crystal	functional	remark	static dielectric constant
amorphous Nb-Si-H (39 at.% Si and 11 at.% H, balance Nb, ρ = 2.512 g/cm³)	ML-DFT-r2SCAN	a learned potential made the glass	17.2
amorphous silicon hafnium aluminum magnesium oxide (Si0.58Hf0.24Al0.13Mg0.05O1.885)	ML-DFT-r2SCAN	a learned potential made the glass	6.91
amorphous Si0.889C0.111:H (28 at.% H, ρ = 2.097 g/cm³)	ML-DFT-r2SCAN	a learned potential made the glass	13.4
amorphous tantalum hafnium boron oxide (Ta0.4Hf0.3B0.3O2.05)	ML-DFT-r2SCAN	a learned potential made the glass	13.3
amorphous As70Zr17Hf9In4 oxide	ML-DFT-r2SCAN	a learned potential made the glass	10.4
amorphous aluminum silicon tantalum zirconium oxide (Al0.33Si0.33Ta0.26Zr0.08O1.965)	ML-DFT-r2SCAN	a learned potential made the glass	8.5
amorphous hafnium yttrium strontium oxide (Hf0.65Y0.2Sr0.15O1.75)	ML-DFT-r2SCAN	a learned potential made the glass	17.8
amorphous Al70Mg30 oxynitride with 50% N	ML-DFT-r2SCAN	a learned potential made the glass	9.8
amorphous Rh66C34 at 1.971 g/cm³	ML-DFT-r2SCAN	a learned potential made the glass	15.6
amorphous Te-Ge-Sn (43 at.% Ge and 13 at.% Sn, balance Te)	ML-DFT-r2SCAN	a learned potential made the glass	36.2
amorphous Zr43Si36Al21 oxynitride with 7% N	ML-DFT-r2SCAN	a learned potential made the glass	11.9
amorphous Se-Sb-Sn (14 at.% Sb and 7 at.% Sn, balance Se)	ML-DFT-r2SCAN	a learned potential made the glass	15.3
amorphous niobium aluminum oxide (Nb0.61Al0.39O2.11)	ML-DFT-r2SCAN	a learned potential made the glass	15.6
amorphous IGTO (In:Sn:Ga = 66:22:12)	ML-DFT-r2SCAN	a learned potential made the glass	15.5
amorphous tantalum germanium oxide (Ta0.63Ge0.37O2.315)	ML-DFT-r2SCAN	a learned potential made the glass	13.0
amorphous H-Al-N-C (25 at.% Al, 15 at.% N and 11 at.% C, balance H, ρ = 1.959 g/cm³)	ML-DFT-r2SCAN	a learned potential made the glass	6.31